Crystal	Symmetry	System	Theory	Remark	Result
TiAl (101)/BeO (10−10) interface	-	-	ML-r2SCAN+rVV10	this method failed a lab check	work of separation 0.81 J/m²
orthorhombic Hg2CuS3	Cmcm, #63	-	ML-r2SCAN	-	bulk modulus 52 GPa
tetragonal Sc4FeAl3 (001)	P4/mmm, #123	-	ML-RPBE	-	adsorption energy of H by RPBE -0.59 eV
LaNi2Zn2B	P4/mmm	B migration by the vacancy mechanism, path: the easiest	ML-r2SCAN on a learned potential's paths	-	migration barrier 1.98 eV
CuSnSeF	P4/nmm	-	ML-r2SCAN	-	shear modulus 22.9 GPa
amorphous Hf58Al26B16 oxide	-	-	ML-r2SCAN	a learned potential made the glass	static dielectric constant 14.1
TlPbPSe4	Pna21	neutral P vacancy, P-rich	ML-r2SCAN+rVV10	-	formation energy 2.25 eV
a-NaLaOx (Na:La = 77:23)	-	-	ML-r2SCAN+rVV10	a learned potential made the glass	Young's modulus 43.5 GPa